{"formula": "Zr₄MgS₅", "sg": "C2/m", "case": "(101) slab", "xc": "ML-DFT (r2SCAN)", "work function [eV]": 3.03}
{"formula": "amorphous Co30Ir41P29", "xc": "ML-DFT (r2SCAN)", "remark": "a learned potential made the glass; the modulus is about 15% above a fully relaxed glass's", "Young's modulus [GPa]": 152}
{"formula": "Au₄Ag₈Zn₅Mg₆Hf", "sg": "C2/m", "xc": "ML-DFT (r2SCAN)", "predicted band gap [eV]": 0.00}
{"formula": "CdKNAs₂", "sg": "P2₁", "xc": "ML-r²SCAN+rVV10, averaged at 300 K", "mean hole mass [mₑ]": 0.92}
{"formula": "Sb(0001) on Ca-ended CaZrO3(010) (orthorhombic perovskite structure)", "xc": "ML-r²SCAN+rVV10 with HSE06 band edges", "electron barrier [eV]": 3.28}
{"formula": "Ru", "sg": "P6₃/mmc", "case": "dilute limit of Cu doping", "xc": "ML-DFT (r2SCAN)", "heat of solution from its element [eV]": 0.90}
{"formula": "Zn₅Pt₂Ir", "sg": "I4/mmm", "case": "Pt_Zn–Zn_Pt double antisite, charge: 0", "xc": "ML-DFT (r2SCAN)", "energy to exchange two nearby atoms [eV]": 0.59}
{"formula": "BiNi₃N", "sg": "Cmcm", "case": "(011) slab", "xc": "ML-DFT (r2SCAN)", "surface energy [J/m2]": 0.68}
{"formula": "Mo₁₆CrMg₇O₃₂", "sg": "I222", "xc": "ML-r²SCAN+U", "formation energy [eV/atom]": -2.19}
{"formula": "Mg5Rh", "sg": "C2/m", "xc": "ML-DFT (r2SCAN)", "shear modulus [GPa]": 30.7}
{"formula": "Ni₃Mn₃Ge₂", "sg": "Fmmm", "case": "(001) slab", "xc": "ML-DFT (r2SCAN)", "work function [eV]": 4.35}
{"formula": "MnSi/AlGaN₂ (101̄0) stack", "xc": "ML-DFT (r2SCAN)", "interface energy [J/m²]": 2.76}
{"formula": "Cu2MnTe4", "sg": "I-42m", "case": "(103) surface", "xc": "ML-DFT (r2SCAN)", "surface energy [J/m2]": 0.29}
{"formula": "amorphous Zr54Ta38Hf8 oxide", "xc": "ML-r²SCAN+rVV10", "remark": "a learned potential made the glass", "density [g/cm³]": 6.84}
{"formula": "interface of Al₀.₂₅Ga₀.₇₅As with Al₀.₆₈₇₅Ga₀.₃₁₂₅As₀.₅₆₂₅P₀.₄₃₇₅ on a (001) GaAs substrate", "xc": "ML-HSE06 + spin-orbit coupling", "remark": "this method failed a lab check", "electron barrier from the first layer into the second [eV]": -0.13}
{"formula": "interface of In₀.₅Ga₀.₅Sb with Hg₀.₃₁₂₅Zn₀.₆₈₇₅Se₀.₁₂₅Te₀.₈₇₅ on a (110) AlSb substrate", "xc": "ML-HSE06 + spin-orbit coupling", "remark": "this method failed a lab check", "electron barrier from the first layer into the second [eV]": 0.02}
{"formula": "SnBa₄As₄", "sg": "P4₂/nmc", "xc": "ML-r²SCAN+rVV10", "predicted band gap [eV]": 0.57}
{"formula": "MgCdSi2P4", "sg": "I-4", "case": "Cd vacancy", "xc": "ML-hybrid DFT (HSE06)", "remark": "further charges may be stable", "transition level above valence band (0/-1) [eV]": 0.56}
{"formula": "NbTaSb", "sg": "P4/nmm", "xc": "ML-DFT (r2SCAN)", "remark": "without LO-TO splitting", "highest zone-center phonon [cm-1]": 235}
{"formula": "melt-quenched amorphous SiTaMgOxNy (Si:Ta:Mg = 60:30:10, O:N = 74:26)", "xc": "ML-r²SCAN+rVV10", "remark": "a learned potential made the glass", "density [g/cm³]": 4.63}
{"formula": "Mo₂HfO₈", "sg": "P4/mbm", "xc": "ML-DFT (r2SCAN)", "electronic permittivity by r2SCAN": 3.76}
{"formula": "interface of BiGaO₃ with AgTaO₃ on a (001) KTaO₃ substrate", "xc": "an ML model of a dielectric-dependent hybrid + spin-orbit coupling", "remark": "this method failed a lab check", "electron barrier from the first layer into the second [eV]": 0.03}
{"formula": "PaMg₃N₄", "sg": "P4/nmm", "xc": "ML-DFT (r2SCAN)", "shear modulus [GPa]": 87}
{"formula": "phosphorene monolayer on a Mo (100) electrode", "xc": "ML-r²SCAN+rVV10", "unrelaxed work of separation [J/m²]": 6.31}